Machine-learning estimates, not calculations

4H-SiC (P63mc), F_C-K_C complex; ML-HSE06; binding energy for all-neutral constituents 4.74 eV
ferroelectric orthorhombic HfO2, single Cu atom replacing Hf with a vacancy on the Hf sublattice as its nearest neighbour; ML-HSE06; fixed-charge binding energy (q = -2) 1.26 eV
HfZrO4 (Pc), Zn on the Zr site next to an O atom at an interstitial site, an ordered alloy; ML-estimated HSE06; binding energy evaluated at mid-gap -0.07 eV
monoclinic ZrO2, Ba_Zr-F_O complex; ML-HSE06; energy lowering upon pairing, Ba_Zr(+1) + F_O(+1) → Ba_Zr–F_O(+2) 0.42 eV